Ag<sub>2</sub>ZnSiS<sub>4</sub>(010)/Ge(111) junction
functional: ML-r2SCAN+rVV10 with HSE06 band edges
E<sub>v</sub>(film) - E<sub>v</sub>(substrate): -1.81 eV